LaxBi1−xScO3 (x = 0.5)/KTaxSb1−xO3 (x = 0.25) heterostructure, (001) orientation, at the in-plane lattice constant of PbTiO3 | an ML model of a dielectric-dependent hybrid+SOC (remark: this method failed a lab check) | CBM of KTa0.25Sb0.75O3 relative to La0.5Bi0.5ScO3: -2.22 eV
β-(AlxGa1−x)2O3 (x = 0.625)/β-Al1.5In0.25Ga0.25O3 heterostructure, (−201) orientation, at the in-plane lattice constant of β-In2O3 | an ML model of a dielectric-dependent hybrid+SOC (remark: this method failed a lab check) | CBM of β-Al1.5In0.25Ga0.25O3 relative to β-Al1.25Ga0.75O3: 0.00 eV
SrZrO3/KTaO3 on BaTiO3(001) | an ML model of a dielectric-dependent hybrid+SOC (remark: this method failed a lab check) | CBM of KTaO3 relative to SrZrO3: -1.89 eV
LaAlxIn1−xO3 (x = 0.25)/PbTixGe1−xO3 (x = 0.25) heterostructure, (001) orientation, at the in-plane lattice constant of LaAl0.75In0.25O3 | an ML model of a dielectric-dependent hybrid+SOC (remark: this method failed a lab check) | CBM of PbTi0.25Ge0.75O3 relative to LaAl0.25In0.75O3: -1.89 eV
SrZr0.75Hf0.25O3/BiAl0.25Sc0.75O3 on KTaO3(001) | an ML model of a dielectric-dependent hybrid+SOC (remark: this method failed a lab check) | CBM of BiAl0.25Sc0.75O3 relative to SrZr0.75Hf0.25O3: -1.22 eV
BaZrxSn1−xO3 (x = 0.5)/NaNbO3 heterostructure, (001) orientation, at the in-plane lattice constant of PbSn0.5Ti0.5O3 | an ML model of a dielectric-dependent hybrid+SOC (remark: this method failed a lab check) | CBM of NaNbO3 relative to BaZr0.5Sn0.5O3: -3.04 eV
BaxPb1−xTiO3 (x = 0.5)/PbZrO3 heterostructure, (001) orientation, at the in-plane lattice constant of KTaO3 | an ML model of a dielectric-dependent hybrid+SOC (remark: this method failed a lab check) | CBM of PbZrO3 relative to Ba0.5Pb0.5TiO3: 0.56 eV
KTaO3/AgNbO3 heterostructure, (001) orientation, at the in-plane lattice constant of CaSnO3 | an ML model of a dielectric-dependent hybrid+SOC (remark: this method failed a lab check) | CBM of AgNbO3 relative to KTaO3: -0.63 eV
CaTiO3/BaTiO3 heterostructure, (001) orientation, at the in-plane lattice constant of AgSbO3 | an ML model of a dielectric-dependent hybrid+SOC (remark: this method failed a lab check) | CBM of BaTiO3 relative to CaTiO3: -0.37 eV
BiAlO3/PbZr0.25Ge0.75O3 on CaTiO3(001) | an ML model of a dielectric-dependent hybrid+SOC (remark: this method failed a lab check) | CBM of PbZr0.25Ge0.75O3 relative to BiAlO3: 0.45 eV
PbHfxGe1−xO3 (x = 0.5)/BaxSr1−xZrO3 (x = 0.5) heterostructure, (001) orientation, at the in-plane lattice constant of PrScO3 | an ML model of a dielectric-dependent hybrid+SOC (remark: this method failed a lab check) | CBM of Ba0.5Sr0.5ZrO3 relative to PbHf0.5Ge0.5O3: 1.15 eV
β-(AlxGa1−x)2O3 (x = 0.125)/β-YLuxGa1−xO3 (x = 0.5) heterostructure, (010) orientation, at the in-plane lattice constant of β-AlIn0.25Ga0.75O3 | an ML model of a dielectric-dependent hybrid+SOC (remark: this method failed a lab check) | CBM of β-YLu0.5Ga0.5O3 relative to β-Al0.25Ga1.75O3: 1.56 eV
PbSnO3/LaInO3 heterostructure, (001) orientation, at the in-plane lattice constant of GdScO3 | an ML model of a dielectric-dependent hybrid+SOC (remark: this method failed a lab check) | CBM of LaInO3 relative to PbSnO3: 1.47 eV
β-Al1.25In0.25Ga0.5O3/β-Al0.75In0.5Ga0.75O3 heterostructure, (−201) orientation, at the in-plane lattice constant of β-Ga2O3 | an ML model of a dielectric-dependent hybrid+SOC (remark: this method failed a lab check) | CBM of β-Al0.75In0.5Ga0.75O3 relative to β-Al1.25In0.25Ga0.5O3: -0.56 eV
KTaO3/NaSbO3 on Ba0.5Pb0.5TiO3(001) | an ML model of a dielectric-dependent hybrid+SOC (remark: this method failed a lab check) | CBM of NaSbO3 relative to KTaO3: -1.27 eV
LaScO3/PbSn0.5Ti0.5O3 on Ba0.5Sr0.5Hf0.25Sn0.75O3(001) | an ML model of a dielectric-dependent hybrid+SOC (remark: this method failed a lab check) | CBM of PbSn0.5Ti0.5O3 relative to LaScO3: -2.15 eV